Within ML-r2SCAN+rVV10, a film of FeSe$_2$(010) on NiAs(10-10) (remark: this method failed a lab check) is found to have a work of separation of 1.1 J/m².
Within ML-r2SCAN+rVV10, a film of tetragonal GeO$_2$(100) on W$_5$Si$_3$(110) (remark: this method failed a lab check) is found to have a work of separation of 2.3 J/m².
a film of NbPd$_3$(001) on MgGeP$_2$(001) was studied in ML-r2SCAN+rVV10 (remark: this method failed a lab check), where its work of separation equals 3.3 J/m².
Within ML-r2SCAN+rVV10, a film of Ca$_3$PN(100) on ZrS$_3$(001) (remark: this method failed a lab check) is found to have a work of separation of 0.9 J/m².
P-31m Ta2N(11-2-1) on P-6m2 LiPd(0001) was studied in ML-r2SCAN+rVV10 (remark: this method failed a lab check), where its work of separation equals 3.7 J/m².
Within ML-r2SCAN+rVV10, a film of orthorhombic BaTiO$_3$(010) on FeS$_2$(100) (remark: this method failed a lab check) is found to have a work of separation of 1.1 J/m².
P21/c MoO2(10-1) on Fdd2 Sr3P4(100) was studied in ML-r2SCAN+rVV10 (remark: this method failed a lab check), where its work of separation equals 1.4 J/m².
Within ML-r2SCAN+rVV10, a film of CdTe(110) on tetragonal PbTiO$_3$(100) (remark: this method failed a lab check) is found to have a work of separation of 0.4 J/m².
Within ML-r2SCAN+rVV10, P4/mmm NbIr(110) on Pnma MgB4(100) (remark: this method failed a lab check) is found to have a work of separation of 3.0 J/m².
a film of 1T'-MoTe$_2$(001) on MoO$_3$(100) was studied in ML-r2SCAN+rVV10 (remark: this method failed a lab check), where its work of separation equals 0.3 J/m².
Within ML-r2SCAN+rVV10, a film of AgBr(100) on rhombohedral InS(0001), lattice match 2 (remark: this method failed a lab check) is found to have a work of separation of 0.4 J/m².
Within ML-r2SCAN+rVV10, a film of MoO$_3$(100) on rhombohedral GeTe(11-20) (remark: this method failed a lab check) is found to have a work of separation of 0.3 J/m².
P-6m2 NbN(10-10) on Fm-3m PrN(100) was studied in ML-r2SCAN+rVV10 (remark: this method failed a lab check), where its work of separation equals 1.1 J/m².
a film of Fe$_3$C(110) on Rb$_2$TeCl$_6$(110) was studied in ML-r2SCAN+rVV10 (remark: this method failed a lab check), where its work of separation equals 1.0 J/m².
P-3m1 Co2AlSi2(0001) on P-3m1 BaMg2P2(0001) was studied in ML-r2SCAN+rVV10 (remark: this method failed a lab check), where its work of separation equals 1.3 J/m².
a film of TiC(100) on V$_2$MoO$_8$(010) was studied in ML-r2SCAN+rVV10 (remark: this method failed a lab check), where its work of separation equals 1.6 J/m².
a film of ZrN(100) on TaON(100) was studied in ML-r2SCAN+rVV10 (remark: this method failed a lab check), where its work of separation equals 1.9 J/m².
a film of ZrOS(100) on Ru$_2$Si(100) was studied in ML-r2SCAN+rVV10 (remark: this method failed a lab check), where its work of separation equals 3.2 J/m².
a film of NbP(001) on Ca$_3$BiN(110) was studied in ML-r2SCAN+rVV10 (remark: this method failed a lab check), where its work of separation equals 1.6 J/m².
a film of Mo$_3$Ga(100) on Mg$_2$Sn(110) was studied in ML-r2SCAN+rVV10 (remark: this method failed a lab check), where its work of separation equals 2.4 J/m².
Within ML-r2SCAN+rVV10, a film of TaC(100) on AgInTe$_2$(110) (remark: this method failed a lab check) is found to have a work of separation of 0.8 J/m².
Pm-3m Cu3Au(100) on P21/c LaTaO4(001) was studied in ML-r2SCAN+rVV10 (remark: this method failed a lab check), where its work of separation equals 1.1 J/m².
Within ML-r2SCAN+rVV10, a film of SiSe$_2$(010) on TiAl$_3$(001) (remark: this method failed a lab check) is found to have a work of separation of 1.3 J/m².
R-3m Y2C(10-14) on Fm-3m Pt(111) was studied in ML-r2SCAN+rVV10 (remark: this method failed a lab check), where its work of separation equals 4.1 J/m².
Fm-3m Ac(100) on P63/mmc BN(0001) was studied in ML-r2SCAN+rVV10 (remark: this method failed a lab check), where its work of separation equals 0.3 J/m².
Within ML-r2SCAN+rVV10, Pnma CaMnO3(010) on Pcca BiGaO3(001) (remark: this method failed a lab check) is found to have a work of separation of 1.9 J/m².
P42/ncm AuBr(001) on Fm-3m CaF2(110) was studied in ML-r2SCAN+rVV10 (remark: this method failed a lab check), where its work of separation equals 0.2 J/m².
Within ML-r2SCAN+rVV10, a film of SrF$_2$(110) on PbI$_2$(0001) [4H polytype] (remark: this method failed a lab check) is found to have a work of separation of 0.2 J/m².
Within ML-r2SCAN+rVV10, a film of Cs$_2$PbCl$_6$(111) on CaS(100) (remark: this method failed a lab check) is found to have a work of separation of 0.4 J/m².
Within ML-r2SCAN+rVV10, a film of ZrW$_2$(111) on CuAlS$_2$(103) (remark: this method failed a lab check) is found to have a work of separation of 3.1 J/m².
a film of Ir$_3$Si$_4$(100) on Cu(100) was studied in ML-r2SCAN+rVV10 (remark: this method failed a lab check), where its work of separation equals 3.2 J/m².
Within ML-r2SCAN+rVV10, a film of Ag(100) on In$_4$Sn$_3$O$_{12}$(001) (remark: this method failed a lab check) is found to have a work of separation of 1.3 J/m².